The following values are all machine-learning estimates of the named functional's results, rather than calculations or measurements. Some random noise has been added.

For zinc-blende GaAs containing Br at a site normally held by As and the W interstitial as nearest neighbours, we find the ML-HSE06 neutral-pair binding energy to be 0.5 eV.
For substitutional Bi at the junction of NiGe and Si(110) (remark: an idealized interface), we find the ML-r2SCAN solute segregation energy (energy with the dopant at its preferred interface site less that with it in the semiconductor) to be about -1.9 eV.
Q: What is the ML-HSE06 pair dissociation energy (energy needed to split the neutral pair into isolated neutral defects) for O at an interstitial site and As on the O sublattice on neighbouring sites in TiO2 (P42/mnm)? A: about 2.5 eV.
The value we adopt for the ML-HSE06 association energy (energy released on pairing, with all species neutral) of the first-neighbour pair formed by substitutional Pd on the Zn site and the Sc_Zn substitutional defect in zinc-blende ZnTe is 1.0 eV.
Modelling one Ru atom in an interstitial position sitting between the Hf3Ge2 film and the Si(001) surface (remark: an idealized interface) with ML-r2SCAN, one finds that the segregation energy (minimum dopant energy over interface sites minus its energy within the semiconductor) is -2.2 eV.
As for B-ended aluminium diboride-type ZrB2(0001) coated with Sn(100), with 1/2 ML of Mg at the boundary (remark: not checked against measurements), the relaxed separation work with ML-r2SCAN comes out at 1.05 J/m2.
We consider the nearest-neighbour configuration of an interstitial W atom and one W atom in an interstitial position in silicon, for which the ML-HSE06 defect binding energy (pair and separate parts all uncharged, positive means bound) is about 1.1 eV.
